These calculated values have been blurred a little, so none is exact

Formula; Symmetry; System; Functional; Remark; Result
baddeleyite (ZrO2); -; Ca_Zr substitution paired with Ca at a Zr site; approximate HSE06; "the host may rearrange around Ca_Zr–Ca_Zr(-2); the host may rearrange around Ca_Zr(0)"; fixed-charge binding energy for Ca_Zr(-2) + Ca_Zr(0) → Ca_Zr–Ca_Zr(-2) 1.01 eV
monoclinic HfO2; -; In_Hf-Mg_Hf complex; approximate HSE06; "the host may rearrange around In_Hf–Mg_Hf(0); the host may rearrange around Mg_Hf(+1)"; binding energy of the complex formed via In_Hf(-1) + Mg_Hf(+1) → In_Hf–Mg_Hf(0) 1.18 eV
alpha-quartz SiO2; P3221; nearest-neighbor pair of an O interstitial and a S atom occupying an O site; approximate HSE06; "S_O–O_i(+2) has rearranged away from the named sites; the host may rearrange around S_O–O_i(+2)"; fixed-charge binding energy (q = +2) 3.25 eV
4H-SiC; P63mc; single O interstitial as a nearest neighbour of a single Si atom replacing C; approximate HSE06; -; binding energy in the neutral charge state 0.84 eV